Rough figures, taken from calculations and perturbed at random

* monoclinic HfO2 in P21/c, Sn on Hf's site next to interstitial F: approximate HSE06 (remark: Sn_Hf–F_i(+1) can rearrange into a lower defect; Sn_Hf–F_i(+1) is lower with its parts further apart; Sn_Hf–F_i can rearrange into a lower defect) charge-state transition level (+/0) under the CBM 5.14 eV
* wurtzite AlN in P63mc, C on N's site next to Ga on Al's site: approximate HSE06 binding energy E_b for (C_N-Ga_Al)[-] formed from C_N[-] + Ga_Al[0] (energy released on pairing) 0.06 eV
* diamond-cubic germanium, aluminum–boron defect pair (Al_Ge–B_Ge): approximate HSE06 binding energy E_b for E_F at the VBM (energy released on pairing) -0.52 eV
* corundum (alumina), magnesium–nitrogen defect pair (Mg_Al–N_O): approximate HSE06 binding energy E_b for (Mg_Al-N_O)[-] formed from Mg_Al[-] + N_O[0] (energy released on pairing) 0.05 eV
* rock-salt magnesium oxide in Fm-3m, lithium interstitial migration, singly positive: approximate r2SCAN E_mig for 3D diffusion 1.2 eV
* A-type lanthanum oxide, germanium–oxygen defect pair (Ge_La–O_i): approximate HSE06 charge-state transition level (3+/2+) referenced to the VBM 0.62 eV
* ordered Hf0.5Zr0.5O2 in Pc, tungsten–hydrogen defect pair (W_Hf–H_i), ordered alloy structure: approximate HSE06 binding energy E_b for neutral defects (energy released on pairing) 1.86 eV
* monoclinic zirconia in P21/c, calcium–titanium defect pair (Ca_Zr–Ti_Zr): approximate HSE06 charge-state transition level (2-/3-) referenced to the VBM 4.39 eV
* 4H-silicon carbide in P63mc, oxygen–vacancy defect pair (O_C–V_Si): approximate HSE06 (remark: v_Si can rearrange into a lower defect) binding energy E_b for (O_C-V_Si)[+] formed from O_C[2+] + V_Si[-] (energy released on pairing) 3.23 eV
* cubic gallium antimonide, tellurium–vacancy defect pair (Te_Sb–V_Ga): approximate HSE06 charge-state transition level (-/2-) referenced to the VBM 0.38 eV
* cubic Sc2O3 in Ia-3, Si on Sc's site next to Zr on Sc's site: approximate HSE06 binding energy E_b for neutral defects (energy released on pairing) 0.52 eV
* diamond cubic silicon, gold–bismuth defect pair (Au_Si–Bi_Si): approximate HSE06 binding energy E_b for (Au_Si-Bi_Si)[+] formed from Au_Si[0] + Bi_Si[+] (energy released on pairing) 0.47 eV
* IGZO (InGaZnO4) in P2/m, hafnium–oxygen defect pair (Hf_In–O_i), ordered alloy structure: approximate HSE06 charge-state transition level (+/-) referenced to the VBM 2.14 eV
* SrTiO3 in I4/mcm, W migration by the interstitial mechanism, tetragonal, charge +6: approximate r2SCAN (remark: In r2SCAN a form with the displaced host atom further from the guest, or the host further rearranged, lies up to 0.1 eV below the lowest compact form) E_mig for 3D diffusion 3.48 eV
* beta-gallium oxide in C2/m, carbon–carbon defect pair (C_O–C_O): approximate HSE06 binding energy E_b for (C_O-C_O)[+] formed from C_O[0] + C_O[+] (energy released on pairing) 3.3 eV
* C in Fd-3m, B on C's site next to N on C's site: approximate HSE06 binding energy E_b for (B_C-N_C)[-] formed from B_C[-] + N_C[0] (energy released on pairing) 1.4 eV
* wurtzite gallium nitride in P63mc, carbon–phosphorus defect pair (C_N–P_N): approximate HSE06 charge-state transition level (+/0) referenced to the VBM 1.08 eV
* molybdenite (molybdenum disulfide) in P63/mmc, carbon–selenium defect pair (C_S–Se_S): approximate HSE06 (remark: C_S–Se_S(-1) has its parts in two layers; C_S–Se_S(-2) has its parts in two layers) charge-state transition level (-/2-) referenced to the VBM 1.68 eV
* zinc-blende InP in F-43m, Mg on In's site next to Si on In's site: approximate HSE06 binding energy E_b for E_F at the CBM (energy released on pairing) 0.4 eV
* C54 titanium disilicide in Fddd, vacancy-assisted diffusion of substitutional manganese on titanium sites: approximate r2SCAN [0 1 1] migration barrier 4.71 eV
* zinc-blende GaAs in F-43m, Cu on Ga's site next to Zn on Ga's site: approximate HSE06 binding energy E_b for (Cu_Ga-Zn_Ga)[-] formed from Cu_Ga[0] + Zn_Ga[-] (energy released on pairing) 0.58 eV
* anatase titanium dioxide in I41/amd, vacancy-assisted diffusion of substitutional nitrogen on oxygen sites, singly positive: approximate r2SCAN (remark: The lowest form's or the saddle's largest moves, in the smaller cell and then in HSE06, add up to over 0.8 Å, so HSE06's value is less sure) [0 1 0] migration barrier 1.96 eV
* quartz (silica) in P3221, copper interstitial defect (Cu_i): approximate HSE06 (remark: the host may rearrange around Cu_i(-1)) charge-state transition level (+/-) under the CBM 1.5 eV
* zinc-blende aluminum arsenide in F-43m, gold interstitial migration, singly negative: approximate HSE06 E_mig for 3D diffusion 0.61 eV